Estimated by a model fitted to DFT

## cubic TaC(100)/tetragonal Nb4N5(001) interface
ML-estimated r2SCAN+rVV10 results
work of separation: 3.55 J/m²

## tetragonal Pd4Se(100)/CrB-type NiB(110) interface
ML-estimated r2SCAN+rVV10 results
work of separation: 3.52 J/m²

## γ-Ni(100)/FeB-type TiB(210) interface
ML-estimated r2SCAN+rVV10 results
work of separation: 4.86 J/m²

## Pm-3m ZrRu(110) on Immm Nb3B4(101)
ML-estimated r2SCAN+rVV10 results
work of separation: 5.25 J/m²

## tetragonal TaO2(100)/tetragonal Nb5Si3(101) interface
ML-estimated r2SCAN+rVV10 results
work of separation: 2.38 J/m²

## tetragonal Nb5Te4(110)/MgCu2-type HfMo2(110) interface
ML-estimated r2SCAN+rVV10 results
work of separation: 2.41 J/m²

## Sc(0001) deposited on Mo-terminated Mo3Si(001)
ML-estimated r2SCAN+rVV10 results
remark: this method has passed no lab check, and failed one on pairs that react
work of separation: 3.56 J/m²

## TiSi2(010) (Cmcm)/hexagonal NbAu2(11-20) interface
ML-estimated r2SCAN+rVV10 results
work of separation: 3.68 J/m²

## cubic LaAlO3(110)/monoclinic ScNbO4(110) interface
ML-estimated r2SCAN+rVV10 results
work of separation: 2.04 J/m²

## orthorhombic IrGe(001)/AlB2-type ThNi2(10-10) interface
ML-estimated r2SCAN+rVV10 results
work of separation: 3.54 J/m²

## tetragonal CuMnAs(001)/face-centered cubic Al(100) interface
ML-estimated r2SCAN+rVV10 results
work of separation: 3.12 J/m²

## cubic Li2Se(110)/t-HfO2(001) interface
ML-estimated r2SCAN+rVV10 results
work of separation: 0.78 J/m²

## hexagonal TiSe(10-10)/cubic InSb(100) interface
ML-estimated r2SCAN+rVV10 results
remark: this method failed a lab check: work of separation
work of separation: 1.24 J/m²

## hexagonal PdTe(10-11)/CsCl-type HoMg(110) interface
ML-estimated r2SCAN+rVV10 results
work of separation: 2.62 J/m²

## tetragonal V3B2(110)/hexagonal LaBr3(10-10) interface
ML-estimated r2SCAN+rVV10 results
remark: this method failed a lab check: work of separation
work of separation: 1.19 J/m²

## rhombohedral Ti2O3(01-12)/C49 HfGe2(001) interface
ML-estimated r2SCAN+rVV10 results
work of separation: 1.57 J/m²

## tetragonal Hf3Ge(110)/monoclinic Ni3Sn4(100) interface
ML-estimated r2SCAN+rVV10 results
work of separation: 3.79 J/m²

## P41212 TeO2(110) on P21/m Zn3Mo2O9(001)
ML-estimated r2SCAN+rVV10 results
work of separation: 0.95 J/m²

## tetragonal Nb5Te4(110)/hexagonal close-packed Os(10-10) interface
ML-estimated r2SCAN+rVV10 results
work of separation: 2.5 J/m²

## B1 NdTe(100)/cubic TiW(100) [bcc (100)] interface
ML-estimated r2SCAN+rVV10 results
work of separation: 2.23 J/m²

## Fd-3m PrMg2(111) on R-3m B6As(01-12)
ML-estimated r2SCAN+rVV10 results
remark: this method failed a lab check: work of separation
work of separation: 2.86 J/m²

## B2 TbZn(100)/orthorhombic PdGe(011) interface
ML-estimated r2SCAN+rVV10 results
work of separation: 2.91 J/m²

## fcc Cu(100)/cubic NaF(100) interface
ML-estimated r2SCAN+rVV10 results
remark: this method failed a lab check: work of separation
work of separation: 0.37 J/m²

## cubic Ir(111)/cubic ZrIr3(100) interface
ML-estimated r2SCAN+rVV10 results
work of separation: 5.41 J/m²